formula, symmetry, functional, energy of cohesion [eV atom⁻¹]
Zr15TaAl33AsRh, "R-3m, no. 166", ML-r²SCAN, 4.9
ZnW5Si4, "I4/mmm, no. 139", ML-r²SCAN, 6.1
SiMnFe2N, "P4/mmm, no. 123", ML-r²SCAN, 4.6
LiZn4GaBr12, "P-1, no. 2", ML-r²SCAN, 2.5